Estimated by a model fitted to DFT

orthorhombic CsPbBr$_{3}$(010) covered by MnIr(110) by ML-estimated r2SCAN+rVV10 (remark: this method failed a lab check: work of separation) → interfacial work of separation 1.2 J/m2
Pm-3m ZrIr3(110) on Fd-3m Si(110) by ML-estimated r2SCAN+rVV10 (remark: this method failed a lab check: work of separation) → interfacial work of separation 5.3 J/m2
Ti$_{2}$N(111) covered by Th(100) by ML-estimated r2SCAN+rVV10 → interfacial work of separation 2.8 J/m2
Re(10-11) covered by Na(111) by ML-estimated r2SCAN+rVV10 → interfacial work of separation 1.6 J/m2
CsO(010) covered by YCo$_{5}$(0001) by ML-estimated r2SCAN+rVV10 (remark: this method failed a lab check: work of separation) → interfacial work of separation 1.8 J/m2
Fm-3m Co2FeAl(100) on P4/nmm CaHBr(001) by ML-estimated r2SCAN+rVV10 (remark: this method failed a lab check: work of separation) → interfacial work of separation 0.5 J/m2
ZnGa$_{2}$Se$_{4}$(100) covered by MnAl(001) by ML-estimated r2SCAN+rVV10 (remark: this method failed a lab check: work of separation) → interfacial work of separation 1.4 J/m2
F-43m ScAuSn(110) on F-43m GaAs(110) by ML-estimated r2SCAN+rVV10 → interfacial work of separation 1.4 J/m2
HoHg(100) covered by Mo$_{2}$N(100) by ML-estimated r2SCAN+rVV10 → interfacial work of separation 3.1 J/m2
HfO$_{2}$(010) [Pbca] covered by Ni$_{3}$Si(110) by ML-estimated r2SCAN+rVV10 (remark: this method failed a lab check: work of separation) → interfacial work of separation 2 J/m2
AlP(110) covered by Sb(0001) by ML-estimated r2SCAN+rVV10 (remark: this method failed a lab check: work of separation) → interfacial work of separation 0.4 J/m2
Mn5Si3-type Ti5Si3(10-10)/rhombohedral BaSnF6(01-12) by ML-estimated r2SCAN+rVV10 (remark: this method failed a lab check: work of separation) → interfacial work of separation 3.7 J/m2
Ta$_{2}$O$_{5}$(100) covered by Ni(111) by ML-estimated r2SCAN+rVV10 (remark: this method failed a lab check: work of separation) → interfacial work of separation 1.2 J/m2
V(100) covered by IrGe$_{4}$(10-10) by ML-estimated r2SCAN+rVV10 → interfacial work of separation 3.8 J/m2
In(101) on LiYF4(112) (scheelite structure) by ML-estimated r2SCAN+rVV10 (remark: this method failed a lab check: a work of adhesion's change between two substrates) → interfacial work of separation 0.3 J/m2
Ir$_{2}$P(111) covered by Rh(100) by ML-estimated r2SCAN+rVV10 → interfacial work of separation 4.2 J/m2